Values estimated by a neural network (not calculations).

[ML-DFT-HSE06] Rb3LiNi4S8 [P-4m2]: estimated minimum direct energy gap = 2.0 eV
[ML-DFT-r2SCAN] CaTi4Sn8 [I4/mmm]: real part of the dielectric constant at a wavelength of 633 nm = 3
[ML-DFT-r2SCAN] W7Ti5 [Pbcm]: spectral width of the hyperbolic regime = 0.00 eV
[ML-r²SCAN and r²SCAN+rVV10] CsYSiS4 [P212121]: wavenumber of the highest-lying longitudinal polar phonon = 585 cm⁻¹